Output of a DFT surrogate for real and hypothetical materials.

We ran ML-r²SCAN on the Zr_C + C_Zr antisite pair in orthorhombic Zr5CTe3 [Cmmm, no. 65] (charge: 0) and found that its energy to exchange two nearby atoms is 4.71 eV.
When the Rb_P + P_Rb antisite pair in monoclinic RbHoP4O12 [P2_1/c, no. 14] (charge: 0) is calculated with ML-r²SCAN, the energy to exchange two nearby atoms is 6.66 eV.